Estimates, from a fitted model

For each compound: ML-estimated characteristic Debye temperature [K]; ML-estimated heat of formation [eV/atom]
Tm2Pd3B6: 421 -0.64
PrCuFe (P-62m, no. 189): 196 -0.06
YRe2SiN: 343 -0.76
Ce2Pd2Al: 202 -0.80
Pt3AuGe (P213, no. 198): 195 -0.23
LaCe3Ge9Ir3Rh3: 282 -0.9
Tm3.39Ca1.61Ge4 (Pnma): 294 -0.9
Eu2ZnSiAg2Sb4: 188 -0.53
P2Rh2Au: 297 -0.52
Fe0.86Ni0.14: 426 0.00
CeSi0.1GeRh0.9: 253 -1.0
K3PtH5: 242 -0.41
Fe0.02Co0.98F2: 425 -2.3
Ti0.85Ta0.15: 305 0.00
Ta0.94Zr0.06: 261 -0.03
Mn3SnPd: 282 -0.25
TiIn3: 279 -0.18
Zr4Rh2Se: 213 -0.9
Cs2Sr2(SO4)3: 263 -2.3
GeAuCl: 148 -0.38
germanium monoxide (P4/nmm, no. 129): 404 -1.4
Dy3Ni14As3Pt9: 293 -0.47
Cu3SnP: 271 -0.09
ScPd2Tl: 219 -0.72